Surrogate-model predictions for materials that may not exist (not calculations)

1. Na₃O₈V (space group I4̄2m): ML-HSE06 hybrid DFT electronic permittivity 2.8
2. Pm3̄m ThTe(110) on I4̄2d CuInSe₂(110): ML-r²SCAN+rVV10 (remark: this method failed a lab check) work of separation 1.5 J/m²